Machine-learning estimates, not calculations

P21212 Pd7Se4(100) on I41/a AgTcO4(001) / surrogate r2SCAN+rVV10 (remark: this method failed a lab check: work of separation) / ideal work of separation (W_sep) 0.87 J m-2
Ni₃Si(100) on top of Ca₄Sb₂O(001) / surrogate r2SCAN+rVV10 (remark: this method failed a lab check: work of separation) / ideal work of separation (W_sep) 2 J m-2
ScPt₃(100) on top of HfW₂(100) / surrogate r2SCAN+rVV10 / ideal work of separation (W_sep) 5.55 J m-2
CaCN₂(011̄2) on top of SrWO₄(001) / surrogate r2SCAN+rVV10 / ideal work of separation (W_sep) 0.72 J m-2
P63/mmc Hf(10-11) on R32 Ni3Se2(10-11) / surrogate r2SCAN+rVV10 / ideal work of separation (W_sep) 3.27 J m-2
HfRu(100) on top of ZnAl₂S₄(100) / surrogate r2SCAN+rVV10 (remark: this method failed a lab check: work of separation) / ideal work of separation (W_sep) 2.41 J m-2
ZrS(001) on top of CrO₂(100) / surrogate r2SCAN+rVV10 / ideal work of separation (W_sep) 1.85 J m-2
ZnTe(110) on top of NaBr(100) / surrogate r2SCAN+rVV10 / ideal work of separation (W_sep) 0.23 J m-2
Ca(111) on Ti-ended Ti2SC(0001) (211 MAX structure) / surrogate r2SCAN+rVV10 (remark: this method has passed no lab check, and failed one on pairs that react) / separation work 2.06 J m-2
NbSi₂(0001) on top of TaO₂(100) / surrogate r2SCAN+rVV10 / ideal work of separation (W_sep) 1.91 J m-2
tetragonal YSi₂(001) on top of NaYS₂(101̄4) / surrogate r2SCAN+rVV10 (remark: this method failed a lab check: work of separation) / ideal work of separation (W_sep) 0.77 J m-2
CuZn(110) in contact with ScPO₄(100) (zircon type) / surrogate r2SCAN+rVV10 (remark: this method failed a lab check: a work of adhesion's change between two substrates) / separation work 0.59 J m-2
ScS(100) on top of PtSn(101̄0) / surrogate r2SCAN+rVV10 / ideal work of separation (W_sep) 1.11 J m-2
Zr₃Ge(100) on top of VIr₃(100) / surrogate r2SCAN+rVV10 / ideal work of separation (W_sep) 5.02 J m-2
SiO₂(100) (I4̄2d) on top of TeO₂(100) / surrogate r2SCAN+rVV10 / ideal work of separation (W_sep) 2.35 J m-2
ThNi₂(101̄0) on top of LiTl(100) / surrogate r2SCAN+rVV10 / ideal work of separation (W_sep) 2.22 J m-2
Ce(111) in contact with ZnAl₂O₄(001) (spinel type) / surrogate r2SCAN+rVV10 (remark: this method failed a lab check: a work of adhesion's change between two substrates) / separation work 1.9 J m-2
YSe(100) on top of CoGa₃(001) / surrogate r2SCAN+rVV10 / ideal work of separation (W_sep) 1.89 J m-2
Ta₃Al₂C(100) on top of SrS(100) / surrogate r2SCAN+rVV10 (remark: this method failed a lab check: work of separation) / ideal work of separation (W_sep) 1.06 J m-2
R-3m Ti8C5(01-12) on Pnma TiB(001) / surrogate r2SCAN+rVV10 / ideal work of separation (W_sep) 5.47 J m-2
Bi₂O₃(101̄) on top of Sr₂TiO₄(001) / surrogate r2SCAN+rVV10 / ideal work of separation (W_sep) 0.58 J m-2
Y₂C(0001) on top of AlTi₄N₃(0001) / surrogate r2SCAN+rVV10 / ideal work of separation (W_sep) 3.01 J m-2
Ti₃O(101̄0) on top of HfB₁₂(111) / surrogate r2SCAN+rVV10 / ideal work of separation (W_sep) 5.52 J m-2
Im-3m K(111) on P63/mmc Ta2GaC(0001) / surrogate r2SCAN+rVV10 / ideal work of separation (W_sep) 1.06 J m-2